Surrogate-model predictions

surrogate r2SCAN+rVV10 predicts that the ZrSi2(001)/Pt(111) interface (remark: this method has passed no lab check, and failed one on pairs that react) has a work of separation of 4.59 J/m2.

surrogate r2SCAN+rVV10 gives Zr(10-10)/MoGe2(001) a work of separation of 3.99 J/m2.